Predictions of a model fitted to DFT for possibly hypothetical materials (not first-principles results):

Crystal	Functional	Free energy of solute segregation to grain boundaries [eV]
Ni alloyed with F (T = 550 K)	ML-r2SCAN meta-GGA	-1.5
Au alloyed with Sb (T = 900 K)	ML-r2SCAN meta-GGA	-0.3
Tc in W at 700 K	ML-r2SCAN meta-GGA	-0.6
Mo alloyed with O (T = 400 K)	ML-r2SCAN meta-GGA	-2.7
Pd alloyed with Li (T = 750 K)	ML-r2SCAN meta-GGA	0.0
W alloyed with Zn (T = 450 K)	ML-r2SCAN meta-GGA	-0.9
Mo alloyed with Br (T = 750 K)	ML-r2SCAN meta-GGA	-1.7
Pt alloyed with Zr (T = 750 K)	ML-r2SCAN meta-GGA	-0.2
Cu alloyed with Mg (T = 700 K)	ML-r2SCAN meta-GGA	-0.5
Al alloyed with Hg (T = 450 K)	ML-r2SCAN meta-GGA	-0.4
Ta alloyed with Li (T = 400 K)	ML-r2SCAN meta-GGA	-0.9
Mn in Ti at 600 K	ML-r2SCAN meta-GGA	-0.2
Rh alloyed with Li (T = 750 K)	ML-r2SCAN meta-GGA	-0.3
Ta alloyed with W (T = 400 K)	ML-r2SCAN meta-GGA	-0.2
Cu alloyed with Cd (T = 550 K)	ML-r2SCAN meta-GGA	-0.5
Ir alloyed with Fe (T = 550 K)	ML-r2SCAN meta-GGA	-0.2
Cu alloyed with P (T = 650 K)	ML-r2SCAN meta-GGA	-0.9
Au alloyed with Pb (T = 400 K)	ML-r2SCAN meta-GGA	-0.5
P solute in hcp Co at 600 K	ML-r2SCAN meta-GGA	-0.8
Ru in Mo at 800 K	ML-r2SCAN meta-GGA	-0.9
Ru alloyed with Mg (T = 700 K)	ML-r2SCAN meta-GGA	-0.6
Au alloyed with Ir (T = 550 K)	ML-r2SCAN meta-GGA	-0.1
Ti alloyed with Sc (T = 500 K)	ML-r2SCAN meta-GGA	-0.1
Ta alloyed with Y (T = 650 K)	ML-r2SCAN meta-GGA	-1.0